Estimated by a model fitted to DFT

Crystal & Method & Remark & Result \\
\hline
hexagonal Ta₂GaC (0001) deposited on matlockite-type CaHBr (001) & ML-r²SCAN+rVV10 & this method failed a lab check: work of separation & work of interfacial separation 0.32 J m-2 \\
P6/mmm TiB2(0001) on P-4m2 InGaP2(112) [zincblende (110)] & ML-r²SCAN+rVV10 & this method failed a lab check: work of separation & work of interfacial separation 3.33 J m-2 \\
film of Co (0001) on orthorhombic perovskite-type LaGaO₃ (100) & ML-r²SCAN+rVV10 & this method failed a lab check: a work of adhesion's change between two substrates & work of separation (WoS) 1.6 J m-2 \\
face-centered cubic Al (110) deposited on cubic Ca₃BiN (110) & ML-r²SCAN+rVV10 & this method failed a lab check: work of separation & work of interfacial separation 1.66 J m-2 \\
tetragonal SnO₂ (100) deposited on orthorhombic Sr₂Ta₂O₇ (010) & ML-r²SCAN+rVV10 & - & work of interfacial separation 0.6 J m-2 \\
Fm-3m Ir(111) on I4/mcm W5Si3(110) & ML-r²SCAN+rVV10 & - & work of interfacial separation 5.81 J m-2 \\
P63/mmc Ta2GaC(0001) on P63/mmc WSe2(0001) & ML-r²SCAN+rVV10 & this method failed a lab check: work of separation & work of interfacial separation 1.19 J m-2 \\
orthorhombic SrZrO₃ (101) deposited on tetragonal NdOBr (001) & ML-r²SCAN+rVV10 & - & work of interfacial separation 0.45 J m-2 \\
cubic LaB₆ (111) deposited on cubic GaAs (110) & ML-r²SCAN+rVV10 & this method failed a lab check: work of separation & work of interfacial separation 0.85 J m-2 \\
film of Re (0001) on MoSi-ended A15-type Mo₃Si (001) & ML-r²SCAN+rVV10 & this method has passed no lab check, and failed one on pairs that react & work of separation (WoS) 4.91 J m-2 \\
F-43m GaSb(110) on R-3c Cr2O3(0001) & ML-r²SCAN+rVV10 & - & work of interfacial separation 0.69 J m-2 \\
WC-type ZrTe (10-10) deposited on tetragonal LaCuOS (001) & ML-r²SCAN+rVV10 & this method failed a lab check: work of separation & work of interfacial separation 1.14 J m-2 \\
P-31m SrSb2O6(11-20) on R-3m LiRhO2(0001) & ML-r²SCAN+rVV10 & - & work of interfacial separation 1.09 J m-2 \\
P63/mmc Pr(0001) on Pnma ScAlO3(110) & ML-r²SCAN+rVV10 & this method failed a lab check: work of separation & work of interfacial separation 1.68 J m-2 \\
Pnnm Pd2B(010) on Fm-3m Xe(100) & ML-r²SCAN+rVV10 & this method failed a lab check: work of separation & work of interfacial separation 0.28 J m-2 \\
hexagonal Tm (10-10) deposited on tetragonal LaCuOS (001) & ML-r²SCAN+rVV10 & this method failed a lab check: work of separation & work of interfacial separation 3.02 J m-2 \\
cubic LaP (100) deposited on cubic BaSnO₃ (100) & ML-r²SCAN+rVV10 & - & work of interfacial separation 2.57 J m-2 \\
D03 LaMg₃ (110) deposited on bixbyite Dy₂O₃ (110) & ML-r²SCAN+rVV10 & this method failed a lab check: work of separation & work of interfacial separation 1.57 J m-2 \\
cubic LaMg₂ (100) deposited on B1 KF (100) & ML-r²SCAN+rVV10 & this method failed a lab check: work of separation & work of interfacial separation 0.5 J m-2 \\
body-centered cubic Ra (110) deposited on cubic Laves phase YRh₂ (111) & ML-r²SCAN+rVV10 & - & work of interfacial separation 1.68 J m-2 \\
cubic SrMg (110) deposited on hexagonal CrSb (0001) & ML-r²SCAN+rVV10 & - & work of interfacial separation 1.57 J m-2 \\
NaCl-type PaN (100) deposited on hexagonal YB₂ (10-11) & ML-r²SCAN+rVV10 & - & work of interfacial separation 1.84 J m-2 \\
P-3m1 PdTe2(0001) on Pm-3m BaSnO3(100) & ML-r²SCAN+rVV10 & this method failed a lab check: work of separation & work of interfacial separation 0.54 J m-2 \\
film of Cu (001) on B-ended aluminium diboride-type YB₂ (0001) & ML-r²SCAN+rVV10 & this method has passed no lab check, and failed one on pairs that react & work of separation (WoS) 4.48 J m-2 \\